This document contains no calculations or measurements, only machine-learned estimates of what each named method would give. Some random noise has been added.

With the ML-r²SCAN functional, the segregation energy (energy change on moving the dopant from inside the semiconductor to its most stable interface site) for the calcium (fcc)/silicon(100) interface with a single Al interstitial (remark: an idealized interface) works out to about -3.2 eV.
The ML-r²SCAN functional places the segregation energy (best interface site versus semiconductor bulk, negative values favour pile-up) for the F_i defect at the interface between thallium and SiGe(110) (remark: an idealized interface) at -2.0 eV.
When B at an interstitial site at an interface site in the magnesium (hcp)/silicon(110) stack (remark: an idealized interface) is treated with ML-r²SCAN, the interfacial segregation energy is about -2.9 eV.
For a single Te atom replacing Si at the a-HfTiO4/silicon(100) interface (remark: an idealized interface; a learned potential made the glass), the energy of segregation (dopant at the optimal interface site minus dopant in the semiconductor) expected from ML-r²SCAN is -1.7 eV.
We consider an interstitial Sc atom at the buried interface of Y3Ge5-covered silicon(111) (remark: an idealized interface), for which the ML-r²SCAN segregation energy (minimum dopant energy over interface sites minus its energy within the semiconductor) is about -0.5 eV.
With exchange and correlation described by ML-r²SCAN, the bulk-to-interface segregation energy for the Co interstitial sitting between the YIn3 film and the silicon(110) surface (remark: an idealized interface) is -1.5 eV.
We consider the ScIn3/silicon(100) interface with an interstitial C atom (remark: an idealized interface), for which the ML-r²SCAN solute segregation energy (energy with the dopant at its preferred interface site less that with it in the semiconductor) is -2.7 eV.
For a system consisting of the cobalt monosilicide/germanium(111) interface with substitutional P on the Ge site (remark: an idealized interface), the ML-r²SCAN segregation energy (energy change on moving the dopant from inside the semiconductor to its most stable interface site) is -1.63 eV.
When Te on the Si sublattice at the interface of TiAl2 on silicon(111) (remark: an idealized interface) is treated with ML-r²SCAN, the segregation energy (dopant energy at the best interface site minus that inside the semiconductor) is about -1.51 eV.
In the ML-r²SCAN description of the Be_Si substitutional defect placed at the TaSn2-on-SiGe(100) interface (remark: an idealized interface), the interface segregation energy (lowest-energy interface site minus semiconductor bulk site) is -0.9 eV.
Property: segregation energy (final minus initial energy as the dopant leaves the semiconductor interior for the best interface site); system: substitutional Te at the plane of contact between zirconium monosilicide (FeB type) and germanium(100) (remark: an idealized interface); ML-r²SCAN value: -2.8 eV.
ML-r²SCAN | Te at a site normally held by Si located at the SiGe(100)/erbium boundary (remark: an idealized interface) | segregation energy per dopant atom | about -4.0 eV
Within the ML-r²SCAN approximation, the interface segregation energy for the B_Si substitutional defect placed at the RhGa-on-silicon(111) interface (remark: an idealized interface) takes the value about -0.8 eV.
At the ML-r²SCAN level, the dopant segregation energy (positive if the dopant prefers the semiconductor interior to every interface site) for Fe at an interstitial site at the junction of dinickel silicide and germanium(111) (remark: an idealized interface) is -2.64 eV.
If you need the segregation energy for interstitial W at the interface of silicon(100) with an overlayer of a-Sc0.9Hf0.1O1.55 (remark: an idealized interface; a learned potential made the glass), ML-r²SCAN gives about 0.3 eV.
For the Gd3Si5/SiGe(110) heterointerface hosting a substitutional Mg atom (remark: an idealized interface), the ML-r²SCAN segregation energy (final minus initial energy as the dopant leaves the semiconductor interior for the best interface site) is about -1.9 eV.
Entry for the Cu_i defect at the interface of SiGe(100) with an overlayer of lanthanum disilicide (ThSi2 type) (remark: an idealized interface): ML-r²SCAN interfacial dopant segregation energy = -1.05 eV.
Evaluating the segregation energy (minimum dopant energy over interface sites minus its energy within the semiconductor) for the H_i defect at the silicon(100) face beneath a layer of a-Al0.6Ti0.4O1.7 (remark: an idealized interface; a learned potential made the glass) with ML-r²SCAN gives -0.8 eV.
